Estimates for ideal, clean interfaces

Formula; Theory; Remark; Work of separation [J/m²]
F-43m ZnS(110) on R-3m Sb2Te3(0001); ML-estimated r2SCAN+rVV10; -; 0.3
Cmcm NbB(010) on R-3m RbDyO2(10-14); ML-estimated r2SCAN+rVV10; this method failed a lab check: work of separation; 1.8
tetragonal ScVO4(100) on a xenotime TbPO4(110) substrate; ML-estimated r2SCAN+rVV10; -; 1
tetragonal Hf3Te2(001) on an orthorhombic SrHfO3(010) substrate; ML-estimated r2SCAN+rVV10; this method failed a lab check: work of separation; 0.5
Ti(0001)/MoSi2(110); ML-estimated r2SCAN+rVV10; this method has passed no lab check, and failed one on pairs that react; 4.6
C15 PrMg2(100) on a cubic VN(100) substrate; ML-estimated r2SCAN+rVV10; -; 2
fcc Cu(100) on a cubic Ta3Al2C(100) substrate; ML-estimated r2SCAN+rVV10; -; 3.6
trigonal Sc2C(0001) on a hexagonal perovskite Ba5Ta4O15(0001) substrate; ML-estimated r2SCAN+rVV10; this method failed a lab check: work of separation; 1.4